Estimates for ideal, clean interfaces

| Compound | Functional | Remark | Result |
|---|---|---|---|
| orthorhombic MoP₂(010)/β-TeO₃(101̄1) junction | surrogate r2SCAN+rVV10 | this method failed a lab check: work of separation | work of separation per unit area 3.09 J m-2 |
| hexagonal NbAu₂(101̄0)/orthorhombic Cu₂SnTe₃(101) junction | surrogate r2SCAN+rVV10 | - | work of separation per unit area 2.67 J m-2 |
| tetragonal Y₂BiO₂(101)/orthorhombic NbB(111) junction | surrogate r2SCAN+rVV10 | - | work of separation per unit area 1.88 J m-2 |
| bcc Cs(110)/A15 Cr₃Si(110) junction | surrogate r2SCAN+rVV10 | - | work of separation per unit area 1.02 J m-2 |
| tetragonal CoPt(001)/cubic AlP(110) junction | surrogate r2SCAN+rVV10 | this method failed a lab check: work of separation | work of separation per unit area 3.05 J m-2 |
| tetragonal NbAs(001)/α-V₂C(111) junction | surrogate r2SCAN+rVV10 | - | work of separation per unit area 4.49 J m-2 |
| tetragonal Zr₂Si(101)/tetragonal VNi₃(101) junction | surrogate r2SCAN+rVV10 | - | work of separation per unit area 4.62 J m-2 |
| tetragonal Ta₂Si(101)/cubic Mo₃Si(100) junction | surrogate r2SCAN+rVV10 | - | work of separation per unit area 4.99 J m-2 |
| Pt₃Sn(111) in contact with α-cristobalite-type SiO₂(001) | surrogate r2SCAN+rVV10 | this method failed a lab check: a work of adhesion's change between two substrates | interface separation energy 1.58 J m-2 |
| I4/mcm TiSb2(101) on P-62m Pt2Ge(10-10) | surrogate r2SCAN+rVV10 | - | work of separation per unit area 2.48 J m-2 |
| Im-3m Li(110) on Fd-3m Bi2Ir2O7(110) | surrogate r2SCAN+rVV10 | - | work of separation per unit area 2.96 J m-2 |
| hexagonal Zr₅Al₃C(101̄1)/tetragonal CuAl₂(211) junction | surrogate r2SCAN+rVV10 | - | work of separation per unit area 3.41 J m-2 |
| tetragonal Ti₅Te₄(100)/monoclinic ZrS₃(001) junction | surrogate r2SCAN+rVV10 | this method failed a lab check: work of separation | work of separation per unit area 0.36 J m-2 |
| Y(0001) in contact with OsB₂(210) | surrogate r2SCAN+rVV10 | this method has passed no lab check, and failed one on pairs that react | interface separation energy 3.87 J m-2 |
| tetragonal Cr₅B₃(001)/palmierite-type Sr₃V₂O₈(011̄2) junction | surrogate r2SCAN+rVV10 | this method failed a lab check: work of separation | work of separation per unit area 1.59 J m-2 |
| antifluorite Na₂Te(110)/γ-Sr₂GeSe₄(010) junction | surrogate r2SCAN+rVV10 | - | work of separation per unit area 0.44 J m-2 |
| fcc Pt(111)/anti-ThCr2Si2-type Gd₂BiO₂(001) junction | surrogate r2SCAN+rVV10 | - | work of separation per unit area 3.92 J m-2 |
| orthorhombic ScAlN₂(010) [wurtzite (10-10)]/orthorhombic InI(001) junction | surrogate r2SCAN+rVV10 | - | work of separation per unit area 1.19 J m-2 |
| Fm-3m Al(100) on Fm-3m Pt(110) | surrogate r2SCAN+rVV10 | - | work of separation per unit area 5.36 J m-2 |
| hexagonal GaN(0001)A/SiC(111)B [F4̄3m] junction | surrogate r2SCAN+rVV10 | - | work of separation per unit area 7.1 J m-2 |
| Ca(111) on Nb2O5(110) (B-type pentoxide structure) | surrogate r2SCAN+rVV10 | this method failed a lab check: a work of adhesion's change between two substrates | interface separation energy 2.97 J m-2 |
| Ca(001) on C(110) (diamond structure) | surrogate r2SCAN+rVV10 | this method failed its lab check | interface separation energy 2.8 J m-2 |
| Al(111) in contact with ZrN(110) | surrogate r2SCAN+rVV10 | this method has passed no lab check, and failed one on pairs that react | interface separation energy 2.98 J m-2 |
| Al(111) in contact with RuO₂(110) | surrogate r2SCAN+rVV10 | this method has passed no lab check, and failed one on pairs that react | interface separation energy 3.48 J m-2 |
| orthorhombic PtSi(100)/hexagonal YCuO₂(101̄0) junction | surrogate r2SCAN+rVV10 | this method failed a lab check: work of separation | work of separation per unit area 1.5 J m-2 |
| Pu2C3-type Y₂C₃(100)/orthorhombic PdSe₂(001) junction | surrogate r2SCAN+rVV10 | this method failed a lab check: work of separation | work of separation per unit area 2.22 J m-2 |
| P63/mmc CuS(0001) on P-6m2 LiPd(10-10) | surrogate r2SCAN+rVV10 | - | work of separation per unit area 2.01 J m-2 |
| fcc Au(110)/cubic MgAg(111) junction | surrogate r2SCAN+rVV10 | - | work of separation per unit area 3.06 J m-2 |
| marcasite-type CuSe₂(101)/trigonal HfS₂(0001) junction | surrogate r2SCAN+rVV10 | this method failed a lab check: work of separation | work of separation per unit area 0.25 J m-2 |
| fcc Th(111)/orthorhombic ZrPtGe(001) junction | surrogate r2SCAN+rVV10 | - | work of separation per unit area 3.22 J m-2 |
| tetragonal Nb₄N₅(001)/cubic TaN(100) junction | surrogate r2SCAN+rVV10 | - | work of separation per unit area 2.6 J m-2 |
| tetragonal PdHg(101)/body-centered tetragonal In(101) junction | surrogate r2SCAN+rVV10 | - | work of separation per unit area 1.72 J m-2 |